Estimates from a network trained on simulations:

Within ML-DFT-r2SCAN, the Cr2 Na1 O8 Tl3(0001) surface in P-3m1, no. 164 is found to have an ionization energy of 5.8 eV.
Within ML-DFT-HSE06, a-Al2O3-SiO2-La2O3 (34.3 mol% Al2O3 and 11.7 mol% La2O3, balance SiO2) (remark: a learned potential made the glass) is found to have a predicted E_gap (incl. tail states) of 5.6 eV.
Li diffusion via vacancies in Bi6 Cl2 F2 Li1 N1 O3 in P-1, no. 2 (ion charge: 1, path: the easiest) was studied in ML-HSE06 on a learned potential's paths, where its migration energy barrier equals 1.0 eV.
F7 Ru1 Zn1 in P21, no. 4 was studied in ML-DFT-r2SCAN, where its m_e* equals 21 m_0.
Within ML-DFT-r2SCAN, La2Ti3Ge4 in Pnma is found to have a bulk modulus B_0 of 93 GPa.
Within ML-r²SCAN+rVV10 with HSE06 band edges, the NaF (001) (rock salt type)–Cr (110) interface is found to have a Schottky barrier height for electrons of 3.0 eV.
AuZn (111)/Bi2O2Se (112) was studied in ML-r²SCAN+rVV10 (remark: this method failed a lab check), where its ideal work of separation equals 1.2 J/m².
A Se-on-W antisite defect in ordered W0.5Mo0.5Se2 in Amm2, no. 38 (in the growth limit that most favours this defect) was studied in ML-r²SCAN+rVV10 with HSE06 band edges (remark: further charges may be stable), where its midgap formation energy equals 2.9 eV.
Within ML-DFT-r2SCAN, the Cu–In exchange defect in Ca1 Cu1 In2 in Cmcm, no. 63 (charge: 0) is found to have a swap energy ΔE_swap for two nearby atoms of 0.8 eV.
TiNi2Ga on top of InP (110) was studied in ML-DFT-r2SCAN, where its interfacial energy σ equals 0.4 J/m².
Co1 F12 Li1 Mg4 in P21/m, no. 11 was studied in ML-DFT-r2SCAN, where its bulk modulus B_0 equals 87 GPa.
amorphous Sb55Te23Se22 was studied in ML-r²SCAN+rVV10 (remark: a learned potential made the glass), where its mass per unit volume equals 5.8 g/cm^3.